In place of calculations or measurements, all entries below give a machine-learned model's estimate of what the named method would yield. Some random noise has been added.

For substitutional B complexed with Ta in an interstitial position (B$_\text{Si}$–Ta$_\text{i}$) in Si, the E$_{bind}$ (positive = bound) for neutral pair from neutral constituents expected from surrogate HSE06 is 1.68 eV.
The surrogate r2SCAN number for the interface segregation energy of an extra Ti atom between lattice sites at the interface of Si (001) with an overlayer of La (remark: an idealized interface) is -1.2 eV.
The relaxed film-substrate work of separation for Cr (110) on N-terminated tungsten carbide-structured TaN (0001) with 13.5 Mn atoms per square nanometre trapped beneath the film (remark: not checked against measurements), according to surrogate r2SCAN, is about 4.6 J/m².
With the surrogate r2SCAN functional, the interfacial work of separation for a layer of Bi (0001) on a substrate of CoSi2 (110) with 9.2e14 Mn atoms per square centimetre sandwiched between them (remark: not checked against measurements) works out to about 1.20 J/m².
The surrogate r2SCAN result for the dopant segregation energy (best interface site relative to the semiconductor interior, negative if the interface is preferred) of the Be (hcp)/Ge (110) interface with Hf at an interstitial site (remark: an idealized interface) is -2.3 eV.
The value we adopt for the surrogate HSE06 binding energy (positive if they attract) (between neutral defects) of a C_O-Pt_i pair in rutile tin(IV) oxide is about 3.3 eV.
[surrogate HSE06] The pairing energy for neutral pair from neutral constituents (isolated defects minus complex) for a substitutional N atom neighboring an Al interstitial in Ge is about 3.4 eV.
If surrogate r²SCAN+rVV10 is used for the Fe (110)/Ni2Si (210) boundary decorated with H at 1/4 monolayer coverage (remark: this method has passed no lab check, and failed one on pairs that react), the resulting relaxed work of separation (impurity left on the energetically preferred surface) is about 3.89 J/m².
Question: For a complex of vanadium at the Si position and Cd at the Si position in β-N4Si3 (P63/m), what is the Eb for neutral pair from neutral constituents (isolated defects minus complex) in surrogate HSE06? Answer: 4.7 eV.
